Estimates, from a fitted model

For each compound: ML-estimated lattice constant c [Å]; ML-estimated fusion temperature [K]
Cu₂Sr (space group P6/mmm) 6.00 978
BaLa2Mo2 (space group P4/mmm) 11.22 1180
BaAl₂.₆₈In₀.₃₂ (space group P6₃/mmc) 13.89 1284
Co₂Rb₄K₂O₅ (space group P4₂/mnm) 8.54 1038
GeGd₂Te₄ (space group R3̄m) 27.25 1365
Na₂Te₂Pd (space group P3̄m1) 9.48 917
SmSnPt0.4Pd0.6 (space group P-62m) 4.115 1745
MnCoW3O8 (space group P63mc) 10.03 1651
Ho3Ir29Si4B10 (space group P4/nmm) 5.24 2071
Li₃Sr₂C₆Cl₆O₆F (space group P6₃/m) 9.36 633
Ru₂SrBa₃O₉ (space group P6₃/mmc) 16.14 1820
NaYMo₄O₁₀ (space group P4₂/nbc) 10.76 1708
ZnH₂ (space group I4/mmm) 5.43 430
ZrGe₂Ni₂ (space group I4/mmm) 10.52 1706
AlKTe₂ (space group I4/mcm) 6.90 1137
In₁.₂Mo₆As₀.₇Se₆ (space group P6₃/m) 7.84 1258
CrRhO₂ (space group R3̄m) 19.10 1989
CoScBa₂AsO₃ (space group P4/nmm) 16.03 1843
Zn₂VO₉Ta₂ (space group I4cm) 7.96 1714
LaGeIr (space group I4₁md) 10.13 1830
GdAuCdAs2 (space group P-3m1) 7.32 1294
Mg₂.₉₉Cu₀.₀₁Sb₂ (space group P3̄m1) 7.14 1245
Mn₃Ba₄Ge₃O₁₅ (space group P6₃/m) 6.76 1702
AlGa₃P₄ (space group I4̄2m) 10.11 1735